ML-DFT (r2SCAN) gives Na5AuO2Se (space group P4/mmm) a cohesive energy (E_coh) of 3.1 eV per atom.